Estimated by a model fitted to DFT

* Os(101̄1) covered by Ti₆O(0001): ML-predicted r2SCAN+rVV10 work of separation 6.9 J/m²
* HfMo₂(110) covered by Ba₂Nb₅O₉(001): ML-predicted r2SCAN+rVV10 work of separation 2.7 J/m²
* Pd₃S(110) covered by cubic TaN(100): ML-predicted r2SCAN+rVV10 work of separation 2.5 J/m²
* Ca₂Pt₃O₈(0001) covered by NaRhO₂(0001): ML-predicted r2SCAN+rVV10 work of separation 1.9 J/m²
* Mo(110) on TiO2(001) (brookite structure): ML-predicted r2SCAN+rVV10 (remark: this method failed a lab check: a work of adhesion's change between two substrates) work of separation 2.3 J/m²
* Fd-3m LaRh2(110) on Fm-3m Ag(111): ML-predicted r2SCAN+rVV10 work of separation 2.3 J/m²
* cubic perovskite-type KMgF₃(110) covered by Hf(0001): ML-predicted r2SCAN+rVV10 (remark: this method failed a lab check: a work of adhesion's change between two substrates) work of separation 1 J/m²
* CuGaS₂(101) covered by Ti₃AlC₂(0001): ML-predicted r2SCAN+rVV10 (remark: this method failed a lab check: work of separation) work of separation 3.2 J/m²
* NaInS₂(101̄1) covered by CaTi₂O₄(021): ML-predicted r2SCAN+rVV10 (remark: this method failed a lab check: work of separation) work of separation 2.1 J/m²
* Cr(110) on PdCoO2(01−12) (delafossite structure): ML-predicted r2SCAN+rVV10 (remark: this method has passed no lab check, and failed one on pairs that react) work of separation 3.5 J/m²
* TiW(110) [bcc (110)] covered by HfMo₂(111): ML-predicted r2SCAN+rVV10 work of separation 5.1 J/m²
* ZnAl₂S₄(100) covered by Pd(100): ML-predicted r2SCAN+rVV10 (remark: this method failed a lab check: work of separation) work of separation 2.1 J/m²
* I-42d AgAlTe2(101) on Pbcn MgNb2O6(100): ML-predicted r2SCAN+rVV10 work of separation 0.6 J/m²
* PtS(112) covered by TiO₂(101) [I4₁/amd]: ML-predicted r2SCAN+rVV10 work of separation 0.9 J/m²
* AuSn(0001) covered by Nb₃Au(111): ML-predicted r2SCAN+rVV10 work of separation 3.5 J/m²
* Ge(100) covered by ZnAs(010): ML-predicted r2SCAN+rVV10 work of separation 1.2 J/m²
* AlSb(110) covered by Lu₂WO₆(001): ML-predicted r2SCAN+rVV10 work of separation 0.8 J/m²
* PdCoO₂(011̄2) covered by Ru(101̄1): ML-predicted r2SCAN+rVV10 work of separation 3.2 J/m²
* cubic GeTe(110) covered by Ag₃Sn(100): ML-predicted r2SCAN+rVV10 (remark: this method failed a lab check: work of separation) work of separation 0.9 J/m²
* La-terminated X1 oxyorthosilicate-type La₂SiO₅(010) covered by Ni(111): ML-predicted r2SCAN+rVV10 (remark: this method failed a lab check: a work of adhesion's change between two substrates) work of separation 1.3 J/m²
* ZnO(101̄0) covered by DyH₂(110): ML-predicted r2SCAN+rVV10 (remark: this method failed a lab check: work of separation) work of separation 2 J/m²
* NaScO₂(0001) covered by AlInP₂(112) [zincblende (110)]: ML-predicted r2SCAN+rVV10 work of separation 0.5 J/m²
* fluorite-type CeO₂(110) covered by Zn(0001): ML-predicted r2SCAN+rVV10 (remark: this method failed a lab check: a work of adhesion's change between two substrates) work of separation 1.3 J/m²
* Dy₂O₂Te(101) covered by Sb(0001): ML-predicted r2SCAN+rVV10 (remark: this method failed a lab check: work of separation) work of separation 0.3 J/m²